Estimates for ideal, clean interfaces

When P-31c Ti6O(0001)/P213 CoSi(100) is calculated with estimated r²SCAN+rVV10, the work of separation per unit area is 4.5 J/m^2.
When I41/amd YPO4(100)/Fm-3m SrF2(111) is calculated with estimated r²SCAN+rVV10, the work of separation per unit area is 1.05 J/m^2.
We ran estimated r²SCAN+rVV10 on the HfSi(111)–Cr(110) interface (remark: this method has passed no lab check, and failed one on pairs that react) and found that its interface separation energy is 3.6 J/m^2.
We ran estimated r²SCAN+rVV10 on Fm-3m CrN(100)/Pnma SrSnO3(010) and found that its work of separation per unit area is 2.87 J/m^2.
When P213 CoSi(110)/Fm-3m Cs2SnCl6(110) is calculated with estimated r²SCAN+rVV10 (remark: this method failed a lab check: work of separation), the work of separation per unit area is 0.45 J/m^2.
We ran estimated r²SCAN+rVV10 on Ccce AuSn4(110)/Fm-3m ThSe(100) and found that its work of separation per unit area is 1.65 J/m^2.
We ran estimated r²SCAN+rVV10 on the polar orthorhombic hafnia-type HfO2(210)–In(101) interface (remark: this method failed a lab check: a work of adhesion's change between two substrates) and found that its interface separation energy is 0.78 J/m^2.
When P-1 HfZrO4(101) [baddeleyite (-101)] on Ibam Ba2ZnAs2(010) is calculated with estimated r²SCAN+rVV10, the work of separation per unit area is 0.78 J/m^2.
We ran estimated r²SCAN+rVV10 on P-3m1 PtTe2(0001) on P213 CoSi(111) and found that its work of separation per unit area is 1.71 J/m^2.
We ran estimated r²SCAN+rVV10 on I4/mmm In(101) on F-43m InAs(110) (remark: this method failed a lab check: work of separation) and found that its work of separation per unit area is 0.71 J/m^2.
We ran estimated r²SCAN+rVV10 on I41/amd MoB(001)/F-43m AlP(100) (remark: this method failed a lab check: work of separation) and found that its work of separation per unit area is 2.5 J/m^2.
When P63/mmc Ru(10-11)/Pm-3m SrMg(100) is calculated with estimated r²SCAN+rVV10, the work of separation per unit area is 2.89 J/m^2.